Machine-learning estimates, not calculations

Compound	Functional	Remark	Work of separation [J/m²]
monoclinic As2Te3(100) with a C49 ZrSi2(010) overlayer	ML-r2SCAN+rVV10	this method failed a lab check: work of separation	2.19
trigonal BaMg2Bi2(0001) with a face-centered cubic Au(111) overlayer	ML-r2SCAN+rVV10	this method failed a lab check: work of separation	1.36
trigonal Ni2In3(0001) with a cubic LiZn(111) overlayer	ML-r2SCAN+rVV10	-	2.32
Pm-3n Nb3Ge(111) on Fm-3m Co2MnAl(111)	ML-r2SCAN+rVV10	-	4.85